Surrogate-model predictions

Crystal, Method, Remark, Ideal work of separation [J m-2]
TiSe2(0001) (P-3m1)/TaC(100) (Fm-3m) interface, ML-predicted r²SCAN+rVV10, -, 1.1
WC(11-20) (P-6m2)/Pb(110) (Fm-3m) interface, ML-predicted r²SCAN+rVV10, -, 2.2
NbRu(110) (P4/mmm)/Hf2Ge(112) (I4/mcm) interface, ML-predicted r²SCAN+rVV10, -, 4
Ca3PN(110) (Pm-3m)/PbTe(110) (Fm-3m) interface, ML-predicted r²SCAN+rVV10, -, 0.9
Zr3Te(100) (I-4)/Co2FeGa(100) (Fm-3m) interface, ML-predicted r²SCAN+rVV10, -, 3.5
Fm-3m Ir2P(100) on P21/c Ba2TiO4(001), ML-predicted r²SCAN+rVV10, this method failed a lab check: work of separation, 1.2
GeO2(100) (P42/mnm)/ScTaO4(110) (P2/c) interface, ML-predicted r²SCAN+rVV10, -, 1.5
ScAl3(110) (Pm-3m)/Li(111) (Im-3m) interface, ML-predicted r²SCAN+rVV10, -, 1.8
Ag(111) (Fm-3m)/SrBi2O4(100) (C2/m) interface, ML-predicted r²SCAN+rVV10, this method failed a lab check: work of separation, 0.6
V(110) (Im-3m)/CaO(100) (Fm-3m) interface, ML-predicted r²SCAN+rVV10, this method failed a lab check: work of separation, 1.4
LiI(100) (Fm-3m)/Ba3As2O8(0001) (R-3m) interface, ML-predicted r²SCAN+rVV10, -, 0.3
Ga2O3(100) (β-gallia type) covered by CoAl(110), ML-predicted r²SCAN+rVV10, this method failed a lab check: a work of adhesion's change between two substrates, 0.9
ZrRh3(110) (Pm-3m)/Nb3B2(110) (P4/mbm) interface, ML-predicted r²SCAN+rVV10, -, 5.1
ThNi2(0001) (P6/mmm)/Co2Al9(101) (P21/c) interface, ML-predicted r²SCAN+rVV10, -, 4
Ta2N(10-10) (P-31m)/Ta2O5(100) (C2/c) interface, ML-predicted r²SCAN+rVV10, this method failed a lab check: work of separation, 2.6
Co(0001) (P63/mmc)/YSi2(10-11) (P6/mmm) interface, ML-predicted r²SCAN+rVV10, -, 3.3